Estimates, from a fitted model

For each compound: ML-estimated high-frequency dielectric constant; ML-estimated volume modulus [GPa]
Ge$_{3}$Y$_{4}$O$_{12}$ = 3.31 120
InBiTe$_{3}$ = 21.3 33